# Values estimated by a neural network

| compound | method | remark | result |
|---|---|---|---|
| Fm-3m PbSe(100) on F-43m SiGe(110), fit 2 | ML-r2SCAN+rVV10 with HSE06 band edges | - | VBO (PbSe relative to SiGe) -0.15 eV |
| BiVO4 (010) (C2/c)/CaF2 (111) (Fm-3m) heterostructure | ML-r2SCAN+rVV10 with HSE06 band edges | - | VBO (BiVO4 relative to CaF2) 2.45 eV |
| RbSmSe2 (10-14) (R-3m)/InGaSb2 (100) (P-4m2) [zincblende (110)] heterostructure, coincidence cell 2 | ML-r2SCAN+rVV10 with HSE06 band edges | 4f levels left out | VBO (RbSmSe2 relative to InGaSb2) -1.40 eV |
| As2S3 (010) (P21/c)/BaSnO3 (110) (Pm-3m) heterostructure, coincidence cell 4 | ML-r2SCAN+rVV10 with HSE06 band edges | - | VBO (As2S3 relative to BaSnO3) 1.71 eV |
| MgI2 (0001) (P-3m1)/GeTe (11-20) (R3m) heterostructure | ML-r2SCAN+rVV10 with HSE06 band edges | - | VBO (MgI2 relative to GeTe) -2.11 eV |
| Sr3GeO (100) (Pnma)/PbSe (110) (Fm-3m) heterostructure | ML-r2SCAN+rVV10 with HSE06 band edges | - | VBO (Sr3GeO relative to PbSe) 0.88 eV |
| Fm-3m Na2O(111) on P-42m AgIn5Se8(001) | ML-r2SCAN+rVV10 with HSE06 band edges | - | VBO (Na2O relative to AgIn5Se8) 0.56 eV |
| Cu3TaS4 (100) (P-43m)/Ba2SnO4 (001) (I4/mmm) heterostructure, coincidence cell 2 | ML-r2SCAN+rVV10 with HSE06 band edges | - | VBO (Cu3TaS4 relative to Ba2SnO4) 0.34 eV |
| Sb2Te2Se (0001) (R-3m)/GeS (001) (Pnma) heterostructure, coincidence cell 2 | ML-r2SCAN+rVV10 with HSE06 band edges | - | VBO (Sb2Te2Se relative to GeS) 0.25 eV |
| BaZrO3 (110) (Pm-3m)/Cu2MgSiSe4 (110) (Pmn21) heterostructure | ML-r2SCAN+rVV10 with HSE06 band edges | - | VBO (BaZrO3 relative to Cu2MgSiSe4) -2.42 eV |
| BaZrO3 (110) (Pm-3m)/CdSnAs2 (100) (I-42d) heterostructure | ML-r2SCAN+rVV10 with HSE06 band edges | - | VBO (BaZrO3 relative to CdSnAs2) -3.03 eV |
| Sr3P2O8 (01-12) (R-3m)/SrAl4O7 (110) (C2/c) heterostructure | ML-r2SCAN+rVV10 with HSE06 band edges | - | VBO (Sr3P2O8 relative to SrAl4O7) -0.42 eV |
| ZnGeN2 (010) (Pna21)/La2O3 (0001) (P-3m1) heterostructure | ML-r2SCAN+rVV10 with HSE06 band edges | - | VBO (ZnGeN2 relative to La2O3) 0.98 eV |
| ScAlN2 (100) (Pmc21) [wurtzite (11-20)]/Ga2AsP (001) (P-4m2) [zincblende (100)] heterostructure | ML-r2SCAN+rVV10 with HSE06 band edges | - | VBO (ScAlN2 relative to Ga2AsP) -1.32 eV |
| Cs2O (0001) (R-3m)/ZnSe (110) (F-43m) heterostructure | ML-r2SCAN+rVV10 with HSE06 band edges | - | VBO (Cs2O relative to ZnSe) 2.12 eV |
| Mg3Sb2 (0001) (P-3m1)/LaN (100) (Fm-3m) heterostructure | ML-r2SCAN+rVV10 with HSE06 band edges | - | VBO (Mg3Sb2 relative to LaN) 0.96 eV |
| ScPO4 (110) (I41/amd)/LaN (100) (Fm-3m) heterostructure | ML-r2SCAN+rVV10 with HSE06 band edges | - | VBO (ScPO4 relative to LaN) -4.90 eV |
| SnNb2O6 (100) (C2/c)/LaOBr (001) (P4/nmm) heterostructure | ML-r2SCAN+rVV10 with HSE06 band edges | - | VBO (SnNb2O6 relative to LaOBr) 2.30 eV |
| Sr3P4 (110) (Fdd2)/Ba3GeO (010) (Pnma) heterostructure | ML-r2SCAN+rVV10 with HSE06 band edges | - | VBO (Sr3P4 relative to Ba3GeO) -0.91 eV |
| BeAl2O4 (010) (Pnma)/CdSe (0001)B (P63mc) heterostructure | ML-r2SCAN+rVV10 with HSE06 band edges | - | VBO (BeAl2O4 relative to CdSe) -2.82 eV |
| Rb2HgO2 (110) (I4/mmm)/6H SiC (10-10) heterostructure, coincidence cell 3 | ML-r2SCAN+rVV10 with HSE06 band edges | - | VBO (Rb2HgO2 relative to SiC) -1.06 eV |
| GeTe (110) (Fm-3m)/NaCl (100) (Fm-3m) heterostructure | ML-r2SCAN+rVV10 with HSE06 band edges | - | VBO (GeTe relative to NaCl) 3.19 eV |
| F-43m AlP(110) on I41/amd BaCu2O2(001) | ML-r2SCAN+rVV10 with HSE06 band edges | - | VBO (AlP relative to BaCu2O2) -0.15 eV |
| I4/mmm KrF2(101) on I-42d CuGaSe2(101) | ML-r2SCAN+rVV10 with HSE06 band edges | - | VBO (KrF2 relative to CuGaSe2) -2.47 eV |
| MgTiO3 (10-14) (R-3)/TlBiS2 (0001) (R-3m) heterostructure, coincidence cell 2 | ML-r2SCAN+rVV10 with HSE06 band edges | - | VBO (MgTiO3 relative to TlBiS2) -3.99 eV |
| CuGaSe2 (110) (I-42d)/Al2TiO5 (010) (Cmcm) heterostructure | ML-r2SCAN+rVV10 with HSE06 band edges | - | VBO (CuGaSe2 relative to Al2TiO5) 3.34 eV |
| In6S7 (001) (P21/m)/LaAsTe (001) (Pnma) heterostructure | ML-r2SCAN+rVV10 with HSE06 band edges | - | VBO (In6S7 relative to LaAsTe) -0.38 eV |
| P63/mmc WS2(0001) on P4/nmm WO3(001) | ML-r2SCAN+rVV10 with HSE06 band edges | - | VBO (WS2 relative to WO3) 1.98 eV |
| BaMg2As2 (0001) (P-3m1)/CuAlO2 (01-12) (R-3m) heterostructure | ML-r2SCAN+rVV10 with HSE06 band edges | - | VBO (BaMg2As2 relative to CuAlO2) 1.51 eV |
| I-4 BAsO4(100) on Fd-3m Si(110) | ML-r2SCAN+rVV10 with HSE06 band edges | - | VBO (BAsO4 relative to Si) -4.69 eV |
| C (110) (Fd-3m)/MgGeAs2 (001) (I-42d) heterostructure | ML-r2SCAN+rVV10 with HSE06 band edges | - | VBO (C relative to MgGeAs2) -0.71 eV |
| RuS2 (100) (Pa-3)/Mg3NF3 (100) (Pm-3m) heterostructure | ML-r2SCAN+rVV10 with HSE06 band edges | - | VBO (RuS2 relative to Mg3NF3) 0.60 eV |